According to ML-DFT-r2SCAN, Ca2Mn6SiB (R-3m) has a L* value of 75.1.
At the ML-r2SCAN+rVV10 level, Ag4 As1 Ba1 Nd3 S9 (#1) shows a valence band DOS mass of 1.12 m0.
At the ML-DFT-r2SCAN level, V2MoP5 (Cmcm) shows a Fermi-level density of states of 0.364 per eV per atom.
At the ML-r2SCAN with spin–orbit coupling level, C9H11HgClBr6O (#2) shows a CB spin-splitting coefficient α of 0.0000 eV Å.
At the ML-DFT-r2SCAN level, As1 Fe1 Ge2 La1 (#119) shows a ratio of bulk modulus to shear modulus of 1.85.
According to ML-DFT-r2SCAN, ordered BeTe0.75S0.25 (#115) has a stiffness coefficient c44 of 53.5 GPa.
At the ML-r2SCAN with HSE06 band edges level, In(i) in In1 K4 O3 (#2) (under the most favorable growth conditions for the defect) (remark: further charges may be stable) shows a formation energy in the -1 charge state with the Fermi level at the valence band maximum of 5.06 eV.
According to ML-r2SCAN+rVV10, PbSe(111) [Fm-3m]/ZnS(111)B [F-43m], lattice match 3 has a shortest nearest-neighbor distance across the interface of 2.39 Å.
According to ML-DFT-HSE06, Au1 C2 O6 Y1 (#15) has a refraction index of 1.73.
According to ML-r2SCAN+rVV10, C2 Ge1 S3 Y6 (#12) has a density of states at the Fermi energy including spin-orbit interaction of 0.104 per eV per atom.
At the ML-r2SCAN+rVV10 level, Cl5 Li1 Sn2 (#140) shows a mean phonon frequency of 141 1/cm.
At the ML-r2SCAN+rVV10 level, Ag2 Br8 Cs1 Re1 (#2) shows a mass density of 5.28 g cm⁻³.